Neural-network predictions (not simulated directly):

With ML-DFT-r2SCAN, we obtain for PtBe4Al (F-43m) a resistivity at 300 K of 16 μΩ cm. Calculations on MnP-type CrAs with ML-DFT-r2SCAN yield a resistivity at 300 K of 69 μΩ cm. With ML-DFT-r2SCAN, we obtain for Er3Cu2Ni2Ge4 (P42/mmc) a resistivity at 300 K of 31 μΩ cm. With ML-DFT-r2SCAN, we obtain for La3ScMg (C2/m) a resistivity at 300 K of 146 μΩ cm. With ML-DFT-r2SCAN, we obtain for Hf3V3N (Fd-3m) a resistivity at 300 K of 216 μΩ cm. Calculations on Zn4SbPd2Rh3 (P-1) with ML-DFT-PBEsol yield a resistivity at 300 K of 15 μΩ cm. With ML-PBEsol + spin-orbit coupling, we obtain for ZrPd3Au4 (Immm) a resistivity at 300 K of 17 μΩ cm. With ML-PBEsol + spin-orbit coupling, we obtain for HfMgFeSn3Au (I4/mmm) a resistivity at 300 K of 52 μΩ cm. With ML-DFT-r2SCAN, we obtain for Ho4GaSe3 (I4/mmm) a resistivity at 300 K of 25 μΩ cm. Calculations on Ga15Ir (Pm-3m) with ML-DFT-PBEsol yield a resistivity at 300 K of 26 μΩ cm. Calculations on MgRhC (Pnma) with ML-DFT-r2SCAN yield a resistivity at 300 K of 29 μΩ cm. Calculations on Sc6Hf2Ti (P-6m2) with ML-PBEsol + spin-orbit coupling yield a resistivity at 300 K of 114 μΩ cm. Calculations on SrFeGe2 (C2/m) with ML-PBEsol + spin-orbit coupling yield a resistivity at 300 K of 97 μΩ cm. With ML-DFT-r2SCAN, we obtain for FeCoGaGe (P6mm) a resistivity at 300 K of 24 μΩ cm. Calculations on LaAgAl3 (I4mm) with ML-DFT-r2SCAN yield a resistivity at 300 K of 16 μΩ cm. Calculations on La2Ir9B6 (P6/mmm) with ML-DFT-PBEsol yield a resistivity at 300 K of 16 μΩ cm. Calculations on NaLi3Cu2Sn2 (P3m1) with ML-DFT-r2SCAN yield a resistivity at 300 K of 18 μΩ cm. Calculations on V3MoRu2 (P4/mmm) with ML-DFT-r2SCAN yield a resistivity at 300 K of 25 μΩ cm. Calculations on Sr3Zr2Al12Cu27Hg6 (Cm) with ML-DFT-r2SCAN yield a resistivity at 300 K of 30 μΩ cm. With ML-DFT-r2SCAN, we obtain for SiP3 (R-3m) a resistivity at 300 K of 22 μΩ cm. With ML-DFT-r2SCAN, we obtain for Sc3SiSe2 (Immm) a resistivity at 300 K of 19 μΩ cm. Calculations on TaAlZn7Pd7 (R-3m) with ML-DFT-r2SCAN yield a resistivity at 300 K of 22 μΩ cm. With ML-DFT-r2SCAN, we obtain for Y4Zr9Sc3Co28RuRh3 (P4mm) a resistivity at 300 K of 38 μΩ cm. With ML-DFT-r2SCAN, we obtain for Nd3ScTa6Sn15 (P-3m1) a resistivity at 300 K of 72 μΩ cm. Calculations on TiTaC (P3m1) with ML-PBEsol + spin-orbit coupling yield a resistivity at 300 K of 28 μΩ cm. With ML-DFT-r2SCAN, we obtain for HfAl4Cu4W3 (Imma) a resistivity at 300 K of 31 μΩ cm. Calculations on W2Mo5 (C2/m) with ML-DFT-r2SCAN yield a resistivity at 300 K of 6 μΩ cm. Calculations on Fe6Ag2Ge2W3 (Fd-3m) with ML-PBEsol + spin-orbit coupling yield a resistivity at 300 K of 96 μΩ cm. Calculations on Sc3Zn3Si2 (R-3m) with ML-DFT-PBEsol yield a resistivity at 300 K of 34 μΩ cm. With ML-PBEsol + spin-orbit coupling, we obtain for NaYPd6B (F-43m) a resistivity at 300 K of 13 μΩ cm. Calculations on Na2Dy2Mg2Sn3 (P-43m) with ML-DFT-r2SCAN yield a resistivity at 300 K of 66 μΩ cm. Calculations on CaMgSn6 (P4/mmm) with ML-DFT-PBEsol yield a resistivity at 300 K of 29 μΩ cm.